# Approximate values from a learned model for known or invented materials (not first-principles results)

ML-r2SCAN predicts that HfCaN2 (Cmce) has an effective mass of electrons of 0.4 m_0. ML-r2SCAN+U predicts that cobalt(III) oxide hydroxide (CoO(OH)) (Pnma) has an effective mass of electrons of 2.0 m_0.